Machine-learning estimates for real and hypothetical materials

When MoFe3P4 (Pm) is calculated with ML-DFT (r2SCAN), the incompressibility is 167 GPa.
We ran ML-r2SCAN+rVV10 on the CaAgP (0001)/CaIn$_{2}$P$_{2}$ (10$\bar{1}$0) interface (remark: this method failed a lab check) and found that its W$_{sep}$ is 1.19 J/m2.
When glassy Se$_{0.58}$Al$_{0.27}$P$_{0.1}$Ga$_{0.05}$ is calculated with ML-r2SCAN with HSE06's shift (remark: a learned potential made the glass; this method failed a lab check), the estimated Tauc-plot optical bandgap is 2.34 eV.
When the a-SiO$_{2}$/a-HfO$_{2}$ heterostructure with a ternary oxide interlayer of 75 cation% Ac and 25 cation% Li is calculated with ML-DFT (r2SCAN) (remark: a learned potential made the glass; this method failed a lab check; the HfO2 is largely crystalline), the ΔVt is -0.701 V.